Estimated by a model fitted to DFT

{"compound": "Zr3GeO8 (101) (I-42m)/KHgF3 (110) (Pm-3m)", "method": "estimated r²SCAN+rVV10", "interface separation energy [J/m²]": 1.77}
{"compound": "MgH2 (101) (P42/mnm)/Bi2SiO5 (100) (Cmc21)", "method": "estimated r²SCAN+rVV10", "interface separation energy [J/m²]": 1.66}
{"compound": "Cu3Au (111) (Pm-3m)/Nb4AlC3 (0001) (P63/mmc)", "method": "estimated r²SCAN+rVV10", "interface separation energy [J/m²]": 3.89}
{"compound": "Ni3C (01-12) (R-3c)/Ca2SiO4 (110) (Pnma)", "method": "estimated r²SCAN+rVV10", "remark": "this method failed a lab check: work of separation", "interface separation energy [J/m²]": 0.72}
{"compound": "Cmcm BaPd(010) on F-43m ScPtSb(100)", "method": "estimated r²SCAN+rVV10", "remark": "this method failed a lab check: work of separation", "interface separation energy [J/m²]": 1.46}
{"compound": "Nb (100) (Im-3m)/Gd2BiO2 (103) (I4/mmm)", "method": "estimated r²SCAN+rVV10", "interface separation energy [J/m²]": 2.73}
{"compound": "Ga (010) coating on wurtzite-type BeO (10−10)", "method": "estimated r²SCAN+rVV10", "remark": "this method failed a lab check: a work of adhesion's change between two substrates", "work of interfacial separation per unit area [J/m²]": 0.37}
{"compound": "K3OI (100) (Pm-3m)/ZnS (110) (F-43m)", "method": "estimated r²SCAN+rVV10", "interface separation energy [J/m²]": 0.96}